At the ML-DFT-HSE06 level, Hg$_{9}$In$_{2}$Gd$_{3}$LaS$_{18}$ (Pm) shows an electronic dielectric constant of 6.3.

At the ML-DFT-r2SCAN level, YLi$_{3}$Se$_{3}$ (R$\bar{3}$) shows an electronic dielectric constant of 4.8.